Estimated by a model fitted to DFT

Task: estimate the ML-estimated HSE06 result for Ag on Si's site next to Si on N's site in β-Si3N4.
Answer: binding energy (positive if they attract) (between neutral defects) 7.43 eV